Calculated results with some random noise added

Q: What does approximate hybrid DFT (HSE06) give for Si on Al's site next to Zr on Al's site in wurtzite AlN in P63mc (remark: the host may rearrange around Si_Al–Zr_Al(-2))?
A: The binding energy of the complex for Si$_\text{Al}$ (q = -1) + Zr$_\text{Al}$ (q = -1) ⇌ (Si$_\text{Al}$-Zr$_\text{Al}$) (q = -2) (energy released on pairing) is 1.27 eV.

Q: What does approximate hybrid DFT (HSE06) give for a complex of a F substitutional on O and an Al-site vacancy in corundum (aluminum(III) oxide) (remark: v_Al can rearrange into a lower defect)?
A: The binding energy of the complex for E$_{F}$ at midgap (energy released on pairing) is 2.14 eV.

Q: What does approximate hybrid DFT (HSE06) give for Al on Hf's site next to a vacancy of O in HfO2 in Pca21?
A: The binding energy of the complex for Al$_\text{Hf}$ (q = -1) + V$_\text{O}$ (q = 0) ⇌ (Al$_\text{Hf}$-V$_\text{O}$) (q = -1) (energy released on pairing) is 0.61 eV.

Task: estimate the approximate hybrid DFT (HSE06) result for a complex of S on a lattice site and a N interstitial in diamond cubic elemental silicon.
Answer: binding energy of the complex for neutral defects (energy released on pairing) 2.03 eV